Machine-learning estimates, not calculations

| formula | functional | remark | result |
|---|---|---|---|
| VB₂ (10-11) on CeO₂ (110) | ML-estimated r²SCAN+rVV10 | this method failed a lab check: work of separation | work of interfacial separation 1.38 J m⁻² |
| NiAl (110) on AgGaTe₂ (110) | ML-estimated r²SCAN+rVV10 | this method failed a lab check: work of separation | work of interfacial separation 1.21 J m⁻² |
| interface between Rh (001) and NiGe (111) | ML-estimated r²SCAN+rVV10 | this method has passed no lab check, and failed one on pairs that react | work of separation (WoS) 4.26 J m⁻² |
| LaZn (100) on KNdTe₂ (10-11) | ML-estimated r²SCAN+rVV10 | this method failed a lab check: work of separation | work of interfacial separation 0.81 J m⁻² |
| Ti₅Se₄ (100) on tetragonal MoO₂ (100) | ML-estimated r²SCAN+rVV10 | - | work of interfacial separation 1.83 J m⁻² |
| TaMoN (001) on AlGaN₂ (010) [wurtzite (10-10)] | ML-estimated r²SCAN+rVV10 | this method failed a lab check: work of separation | work of interfacial separation 1.94 J m⁻² |
| LaRh₂ (100) on tetragonal YSi₂ (001) | ML-estimated r²SCAN+rVV10 | - | work of interfacial separation 4.02 J m⁻² |
| Fd-3m YNi2(110) on F-43m NbFeSb(110) | ML-estimated r²SCAN+rVV10 | this method failed a lab check: work of separation | work of interfacial separation 3.23 J m⁻² |
| TiH₂ (101) on Ag₃AsS₄ (110) | ML-estimated r²SCAN+rVV10 | this method failed a lab check: work of separation | work of interfacial separation 1.48 J m⁻² |
| Ti₅Se₄ (110) on ThP (100) | ML-estimated r²SCAN+rVV10 | - | work of interfacial separation 1.06 J m⁻² |
| P4/mmm Ba2Nb5O9(001) on P63/mmc MoTe2(0001) | ML-estimated r²SCAN+rVV10 | this method failed a lab check: work of separation | work of interfacial separation 0.79 J m⁻² |
| Nb₂GaC (0001) on TaGe₂ (10-10) | ML-estimated r²SCAN+rVV10 | - | work of interfacial separation 3.82 J m⁻² |
| Ag (100) on BaF₂ (110) | ML-estimated r²SCAN+rVV10 | this method failed a lab check: work of separation | work of interfacial separation 0.35 J m⁻² |
| β-Co (100) on Rb₃AuO (100) | ML-estimated r²SCAN+rVV10 | this method failed a lab check: work of separation | work of interfacial separation 0.84 J m⁻² |
| Pnma NiSi(111) on Pm-3m K3AuO(110) | ML-estimated r²SCAN+rVV10 | this method failed a lab check: work of separation | work of interfacial separation 0.87 J m⁻² |
| body-centered cubic W (100) on Ba₅Sb₄ (100) | ML-estimated r²SCAN+rVV10 | this method failed a lab check: work of separation | work of interfacial separation 2.22 J m⁻² |
| Mo₃B₂ (100) on Nb₆C₅ (021) | ML-estimated r²SCAN+rVV10 | - | work of interfacial separation 4.44 J m⁻² |
| Pm-3m HoTl(110) on C2/m AlNbO4(110) | ML-estimated r²SCAN+rVV10 | this method failed a lab check: work of separation | work of interfacial separation 1.88 J m⁻² |
| Fm-3m TaN(100) on Fm-3m Co(110) | ML-estimated r²SCAN+rVV10 | - | work of interfacial separation 2.57 J m⁻² |
| TaNi₃ (001) on PbS (100) | ML-estimated r²SCAN+rVV10 | this method failed a lab check: work of separation | work of interfacial separation 2.19 J m⁻² |
| Ho (10-11) on Cr₃C (001) | ML-estimated r²SCAN+rVV10 | - | work of interfacial separation 3.85 J m⁻² |
| LiZnP (110) on CdTe (110) | ML-estimated r²SCAN+rVV10 | - | work of interfacial separation 0.35 J m⁻² |
| F-43m ZnTe(110) on Ibam SiSe2(010) | ML-estimated r²SCAN+rVV10 | - | work of interfacial separation 0.17 J m⁻² |
| Co₂MnSi (111) on NaHF₂ (01-12) | ML-estimated r²SCAN+rVV10 | this method failed a lab check: work of separation | work of interfacial separation 0.72 J m⁻² |
| KDyS₂ (10-11) on CaZn₂As₂ (0001) | ML-estimated r²SCAN+rVV10 | - | work of interfacial separation 0.5 J m⁻² |
| interface between Sc (0001) and C54-structured TiSi₂ (111) | ML-estimated r²SCAN+rVV10 | this method has passed no lab check, and failed one on pairs that react | work of separation (WoS) 3.33 J m⁻² |
| Nb₃Pt (100) on Ti₃AlC (100) | ML-estimated r²SCAN+rVV10 | - | work of interfacial separation 4.13 J m⁻² |
| Im-3m W(100) on Fm-3m CoSi2(111) | ML-estimated r²SCAN+rVV10 | - | work of interfacial separation 4.95 J m⁻² |
| LuRh₂ (110) on CsBr (110) | ML-estimated r²SCAN+rVV10 | this method failed a lab check: work of separation | work of interfacial separation 0.81 J m⁻² |
| Li (110) on Zr (0001) | ML-estimated r²SCAN+rVV10 | - | work of interfacial separation 1.95 J m⁻² |
| NiMnSb (111) on Tm (10-10) | ML-estimated r²SCAN+rVV10 | - | work of interfacial separation 2.73 J m⁻² |
| Pm-3m ThTe(111) on Pm-3m Cu3Au(110) | ML-estimated r²SCAN+rVV10 | - | work of interfacial separation 3.25 J m⁻² |